Estimates, from a fitted model

Columns: ML-estimated band gap E_g [electron volts]; ML-estimated bulk modulus [GPa]
FeScSbS4 1.07, 47.7
La2GdClO4 5.08, 92
K2W3Se3O16 3.67, 38.7
KSn2Cl5 3.86, 18.1
SmAlSnO4 (space group Pnma) 3.32, 104
TeH2Br4 2.47, 10.2
Cs1.96Rb0.04TeBr4I2 1.79, 13.6
Ba2TiWO6 0.69, 173
Ag2Pb0.01Sr0.99GeS4 1.79, 47.8
Mg3S2Se 4.74, 69
Cd0.72Zn0.28BiClO2 3.04, 48.8
KNdY2S5 2.48, 53
RbPbCO3F (space group P-6m2) 4.32, 38.0
CsTb2Ag3Te0.01Se4.99 1.72, 43.8
Ba2NdTaO6 4.36, 139
CoAgHfS4 1.16, 81